These calculated values have been blurred a little, so none is exact.

Note on Na (interstitial) at the boundary between the GaAs layer and the underlying Ge(001) (impurity sheet density 0.78×10¹⁴ cm⁻²): impurity segregation energy (interface minus bulk GaAs) with approximate r²SCAN is -0.17 eV.
Using approximate HSE06, we find that the metastable (0/+) charge transition level above the VBM for magnesium substituting for titanium neighboring lanthanum substituting for strontium in antiferrodistortive TiSrO3 (remark: sensitive to the host's soft mode; the perfect host can distort, which the reference lacks; the host may rearrange around La_Sr–Mg_Ti(+1)) is 1.9 eV.
For reference, the approximate HSE06 binding energy of the complex (neutral defects, positive = bound) for a tungsten vacancy defect neighboring rhenium substituting for tungsten in 2H-WSe2 (remark: the donor level of Re_W is probably too deep) is about 1.2 eV.
Our approximate HSE06 + SOC estimate of the conduction band offset ΔEc (positive if lower in AlAs0.75P0.25) for AlAs0.75P0.25/MgS on Ge(110) (remark: this method failed a lab check: barrier for electrons) is 0.2 eV.
The valence band offset ΔEv (positive if lower in SrSn0.75Ti0.25O3) obtained with approximate dielectric-dependent hybrid + SOC for KTaO3/SrSn0.75Ti0.25O3 on KTaO3(001) is 0.32 eV.
For a system consisting of Te substituting for Ge or Si at the Si0.75Ge0.25/Si(110) heterointerface (impurity sheet density 0.6×10¹⁴ cm⁻²) (remark: the alloy is an ordered stand-in), the approximate r²SCAN impurity segregation energy (interface minus bulk Si0.75Ge0.25) is 0.03 eV.
Property: migration barrier in all three dimensions; system: P_i migration in ordered Si0.5Ge0.5 (F-43m, ordered zinc-blende, -1 charge state); approximate r²SCAN value: 0.67 eV.
What does approximate r2SCAN with HSE06 band edges give for the hole barrier height of Pd deposited on Si(100)? about 0.26 eV.
Within the approximate HSE06 approximation, the binding energy of the complex (C_Ge[0] + S_Ge[+] → (C_Ge-S_Ge)[+], positive = bound) for a substitutional sulfur impurity neighboring a substitutional carbon impurity in diamond-cubic Ge (Fd-3m) takes the value 0.4 eV.
For a system consisting of hydrogen in an interstitial position neighboring lanthanum substituting for zirconium in ZrSiO4 (I41/amd), the approximate HSE06 metastable (0/+) charge transition level above the VBM is -0.23 eV.
The short answer is that the approximate r²SCAN migration barrier ΔEm in all three dimensions (upper limit) for migration of the C_O–Vac_O pair in HfSiO4 (I41/amd, zircon-type, -2 charge state) (remark: At the highest saddle the closed shell isn't the lowest electronic state) is about 3.7 eV.
Note on a Zr(10-10) (P63/mmc)/HfO2(100) (Pca21) junction (remark: this method failed a lab check: work of separation): work of interfacial separation with approximate r2SCAN+rVV10 is about 2.77 J/m2.
